# Approximate values from a learned model for known or invented materials

ML-r2SCAN gives amorphous Co80Mo14B6 (remark: a learned potential made the glass) a density of 9.05 g/cm³.
ML-HSE06 gives Y on the Zn site in tetragonal Mg2CdZnSe4 (space group I-42m, tetragonal) (remark: further charges may be stable) a transition level above valence band (+1/0) of 2.71 eV.
ML-r2SCAN predicts that Mg3Al6Ir2Os3W (space group C2/m) has a plasma frequency of 3.17 eV.
ML-r2SCAN gives crystalline NiRh deposited on a-Al2O3, with 7 interfacial O atoms per nm² (remark: a learned potential made the glass; this method failed a lab check) an effective work function of 6.27 eV.
ML-r2SCAN gives Ga4O (space group I4/mmm) a bulk modulus of 72 GPa.
ML-r2SCAN gives tetragonal Ta2V2P2C (space group P4/m, tetragonal) a bulk modulus of 225 GPa.
an ML model of the study of adsorption in HSE06+D4 (starting from r2SCAN+rVV10's structures) predicts that tetragonal In4AsP3 (102) (space group I-42m, tetragonal) has an adsorption energy of S by HSE06+D4 of -0.14 eV.
ML-r2SCAN+U and HSE06 predicts that monoclinic NpMo2O3(PO4)(P2O7) (space group Cc, monoclinic) has a static dielectric constant of 9.7.